I4/mcm TlInSe2(100) on Pnma SrHfO3(010) | ML-r2SCAN+rVV10 with HSE06 band edges | valence band step from SrHfO₃ to TlInSe₂: 1.8 eV